Surrogate-model predictions

## Na(100) with a hexagonal NbN(10-11) overlayer
ML-predicted r2SCAN+rVV10 results
work of separation: 1.08 J/m²

## P-3m1 PtSe2(0001) on Pnma SrZnO2(101)
ML-predicted r2SCAN+rVV10 results
remark: this method failed a lab check: work of separation
work of separation: 0.54 J/m²

## Pm-3m LaSn3(110) on P4/mmm MnIr(110)
ML-predicted r2SCAN+rVV10 results
work of separation: 2.73 J/m²

## Fm-3m Rb2SnCl6(111) on P63mc CdS(10-10)
ML-predicted r2SCAN+rVV10 results
work of separation: 0.26 J/m²

## Ag(100) with a Pd2B(110) overlayer
ML-predicted r2SCAN+rVV10 results
work of separation: 2.29 J/m²

## PdS2(001) with a ScNbO4(110) overlayer
ML-predicted r2SCAN+rVV10 results
work of separation: 0.48 J/m²

## Ca3SiO(001) with a CuRhO2(10-14) overlayer
ML-predicted r2SCAN+rVV10 results
work of separation: 3.34 J/m²

## BAs(111)A with a HfSe2(0001) overlayer
ML-predicted r2SCAN+rVV10 results
work of separation: 0.31 J/m²

## I4/mmm HfH2(101) on I4/mmm Sr2TiO4(001)
ML-predicted r2SCAN+rVV10 results
remark: this method failed a lab check: work of separation
work of separation: 0.97 J/m²

## HfB2(0001) with a HoS(100) overlayer
ML-predicted r2SCAN+rVV10 results
work of separation: 2.47 J/m²

## Ba2CaWO6(110) with a GdSb(100) overlayer
ML-predicted r2SCAN+rVV10 results
remark: this method failed a lab check: work of separation
work of separation: 1.36 J/m²

## Ho(0001) with an YGa2(0001) overlayer
ML-predicted r2SCAN+rVV10 results
work of separation: 2.91 J/m²

## Pbam Ti9Se2(100) on Fm-3m Al(110)
ML-predicted r2SCAN+rVV10 results
work of separation: 3.37 J/m²

## InAs(110) with a RuSb2(010) overlayer
ML-predicted r2SCAN+rVV10 results
work of separation: 1.21 J/m²

## TiRe(110) with a Zr2Ni(211) overlayer
ML-predicted r2SCAN+rVV10 results
work of separation: 4.69 J/m²

## Ru(10-10) with a MoP(10-11) overlayer
ML-predicted r2SCAN+rVV10 results
work of separation: 5.3 J/m²

## Pm-3m YbIn(110) on P63/mmc LiO(11-20)
ML-predicted r2SCAN+rVV10 results
remark: this method failed a lab check: work of separation
work of separation: 3.59 J/m²

## Pd2Ge(10-10) with a BaAg2(011) overlayer
ML-predicted r2SCAN+rVV10 results
work of separation: 1.82 J/m²

## Sn2S3(101) with a Ni2In3(0001) overlayer
ML-predicted r2SCAN+rVV10 results
remark: this method failed a lab check: work of separation
work of separation: 0.75 J/m²

## Sr3SnO(100) with an YNi2(100) overlayer
ML-predicted r2SCAN+rVV10 results
work of separation: 2.34 J/m²

## P6/mmm YCu5(0001) on R-3c Zr3O(0001)
ML-predicted r2SCAN+rVV10 results
work of separation: 3.62 J/m²

## ferroelectric orthorhombic HfO2(100) with a W5Si3(100) overlayer
ML-predicted r2SCAN+rVV10 results
remark: this method failed a lab check: work of separation
work of separation: 1.85 J/m²

## MgS(100) with a V(110) overlayer
ML-predicted r2SCAN+rVV10 results
remark: this method failed a lab check: work of separation
work of separation: 1.66 J/m²

## TaS2(0001) with a Pt2Te3(0001) overlayer
ML-predicted r2SCAN+rVV10 results
work of separation: 0.4 J/m²

## InVO4(011) with a MgMoN2(10-10) overlayer
ML-predicted r2SCAN+rVV10 results
work of separation: 1.59 J/m²

## RuAl2(111) with a SrSn(001) overlayer
ML-predicted r2SCAN+rVV10 results
remark: this method failed a lab check: work of separation
work of separation: 1.55 J/m²

## NbIr(110) with a Sn(110) overlayer
ML-predicted r2SCAN+rVV10 results
work of separation: 3.14 J/m²

## ZrRu(110) with a Zr2InN(0001) overlayer
ML-predicted r2SCAN+rVV10 results
work of separation: 3.87 J/m²

## RuAl(110) on Ta-ended TaN(0001) (ε-TaN structure)
ML-predicted r2SCAN+rVV10 results
remark: this method has passed no lab check, and failed one on pairs that react
work of separation: 5.43 J/m²

## P-6m2 WC(10-10) on P4mm BaTiO3(110)
ML-predicted r2SCAN+rVV10 results
remark: this method failed a lab check: work of separation
work of separation: 1.36 J/m²

## Cmcm AgCuS(001) on Fm-3m CaF2(111)
ML-predicted r2SCAN+rVV10 results
work of separation: 0.42 J/m²

## Rb2HgO2(001) with a Ba2NF(01-12) overlayer
ML-predicted r2SCAN+rVV10 results
work of separation: 0.62 J/m²